Learned estimates of DFT results for known or invented materials (not calculations).

With ML-r2SCAN, we obtain for Pd3Cu2Zn [P4/mmm, no. 123] a product of resistivity and electron mean free path along the most favourable axis of 12.3 ×10⁻¹⁶ Ω m².
Calculations on MnNb5Te10 [P-1, no. 2] with ML-r²SCAN+rVV10 yield a product of resistivity and electron mean free path along the most favourable axis of 34.8 ×10⁻¹⁶ Ω m².
Calculations on Au2Ge [P2_1/m, no. 11] with ML-r2SCAN yield a product of resistivity and electron mean free path along the most favourable axis of 13.2 ×10⁻¹⁶ Ω m².
With ML-r2SCAN, we obtain for Rh3Mn2Mg [P4/mmm, no. 123] a product of resistivity and electron mean free path along the most favourable axis of 10.4 ×10⁻¹⁶ Ω m².
Calculations on Zr5Ni2Al [I4/mcm, no. 140] with ML-r2SCAN yield a product of resistivity and electron mean free path along the most favourable axis of 18.7 ×10⁻¹⁶ Ω m².
With ML-r2SCAN, we obtain for LaZrCr12Ni5As3 [P4/mmm] a product of resistivity and electron mean free path along the most favourable axis of 22.7 ×10⁻¹⁶ Ω m².
With ML-r2SCAN, we obtain for Ca3Y8In18Ag14 [Fmmm, no. 69] a product of resistivity and electron mean free path along the most favourable axis of 20.4 ×10⁻¹⁶ Ω m².
With ML-r2SCAN, we obtain for Mg2AuV4Ga3 [P4mm, no. 99] a product of resistivity and electron mean free path along the most favourable axis of 16.2 ×10⁻¹⁶ Ω m².
Calculations on LaY11CrRu5 [Immm, no. 71] with ML-r2SCAN yield a product of resistivity and electron mean free path along the most favourable axis of 29.3 ×10⁻¹⁶ Ω m².
With ML-r2SCAN, we obtain for NbTi3Sb2 [I4mm, no. 107] a product of resistivity and electron mean free path along the most favourable axis of 16.8 ×10⁻¹⁶ Ω m².
With ML-r2SCAN, we obtain for CaAuCd [Pnma, no. 62] a product of resistivity and electron mean free path along the most favourable axis of 13.4 ×10⁻¹⁶ Ω m².
Calculations on PuMo [Cmcm] with ML-r²SCAN+rVV10 yield a product of resistivity and electron mean free path along the most favourable axis of 10.9 ×10⁻¹⁶ Ω m².
Calculations on SiMgPd4Zn2 [R-3m, no. 166] with ML-r2SCAN yield a product of resistivity and electron mean free path along the most favourable axis of 9.1 ×10⁻¹⁶ Ω m².
Calculations on Ba5LaMg4 [P4/mmm] with ML-r2SCAN yield a product of resistivity and electron mean free path along the most favourable axis of 23.6 ×10⁻¹⁶ Ω m².
Calculations on Ho2Hf3Si4 [P2_1/c, no. 14] with ML-r2SCAN yield a product of resistivity and electron mean free path along the most favourable axis of 21.8 ×10⁻¹⁶ Ω m².
With ML-r2SCAN, we obtain for Fe3CoAl4 [I4/mmm, no. 139] a product of resistivity and electron mean free path along the most favourable axis of 17.9 ×10⁻¹⁶ Ω m².
Calculations on La2Ir2Se [P63/mmc] with ML-r²SCAN+rVV10 yield a product of resistivity and electron mean free path along the most favourable axis of 50.8 ×10⁻¹⁶ Ω m².
With ML-r2SCAN, we obtain for VRuGa [P-6m2, no. 187] a product of resistivity and electron mean free path along the most favourable axis of 11.4 ×10⁻¹⁶ Ω m².
With ML-r2SCAN, we obtain for Fe2Sn3Ge3S12 [P6322] a product of resistivity and electron mean free path along the most favourable axis of 102 ×10⁻¹⁶ Ω m².
With ML-r2SCAN, we obtain for ZrNb3S6 [C2/c, no. 15] a product of resistivity and electron mean free path along the most favourable axis of 53.6 ×10⁻¹⁶ Ω m².
Calculations on Sr2Ni2SnGe [P1, no. 1] with ML-r2SCAN yield a product of resistivity and electron mean free path along the most favourable axis of 15.8 ×10⁻¹⁶ Ω m².
Calculations on LaSc2Zn3 [P4/mmm, no. 123] with ML-r2SCAN yield a product of resistivity and electron mean free path along the most favourable axis of 11.8 ×10⁻¹⁶ Ω m².
Calculations on YVPd6 [P4/mmm] with ML-r2SCAN yield a product of resistivity and electron mean free path along the most favourable axis of 19.6 ×10⁻¹⁶ Ω m².
With ML-r2SCAN, we obtain for Nb2HfGa3 [P6_3/mmc, no. 194] a product of resistivity and electron mean free path along the most favourable axis of 18.4 ×10⁻¹⁶ Ω m².